These calculated values have been blurred a little, so none is exact

crystal  symmetry  system  method  remark  result
GaP  F-43m  interstitial copper diffusion, zinc-blende, charge +1  approximate r2SCAN  -  rate-limiting migration barrier (in all three dimensions) 0.27 eV
ZrO2  -  S_O-V_O pair, q = 0, monoclinic  approximate HSE06  In HSE06, in the smaller cell, the end of a hop relaxed to below the form that HSE06's barrier counts from, so that barrier may be too low by about 0.1 eV  rate-limiting migration barrier (along [0 1 0]) 2.04 eV
4H-SiC  -  S in interstitial configuration in the +2 charge state, unpaired electrons: 2  approximate r2SCAN  The search reached its limit of time before it had tried every likely hop, so a lower path is likelier than usual; In r2SCAN, with 0 unpaired electrons, a form that isn't compact lies up to 1.0 eV below the one that the barrier counts from; In r2SCAN, in the spin of this record, a form with the displaced host atom further from the guest, or the host further rearranged, lies up to 0.4 eV below the lowest compact form; If the spin changes on the way, to 0 unpaired electrons, the barrier in r2SCAN could be as low as 2.37 eV; If the spin changes on the way, to 0 unpaired electrons, the barrier in HSE06 could be as low as 2.30 eV  migration barrier (within the (0 0 1) plane) 2.74 eV
SnO  P4/nmm  +3 state of Cl_O bound to a nearest-neighbour O vacancy, tetragonal  approximate r2SCAN  The lowest form's or the saddle's largest moves, in the smaller cell and then in HSE06, add up to over 0.8 Å, so HSE06's value is less sure  migration enthalpy (within the (0 0 1) plane) 0.58 eV
wurtzite ZnO  -  Li_Zn with a neighbouring V_Zn with charge -3  approximate r2SCAN  The guest and the vacancy have formal charges of one sign, so they may repel, and be kept together only by the definition  migration barrier (within the (0 0 1) plane) 1.22 eV
AlN  -  +2 state of the interstitial Ta atom, wurtzite, unpaired electrons: 1  approximate r2SCAN  -  long-range migration barrier (within the (0 0 1) plane) 1.72 eV
rock-salt MgO  -  interstitial Pd in the 0 charge state  approximate r2SCAN  -  migration barrier (in all three dimensions) 0.27 eV
GaSb  F-43m  Zr atom at an interstitial site in charge state +1, zinc-blende, unpaired electrons: 3  approximate r2SCAN  If the spin changes on the way, to 1 unpaired electrons, the barrier in r2SCAN could be as low as 1.47 eV  migration barrier (in all three dimensions) 1.9 eV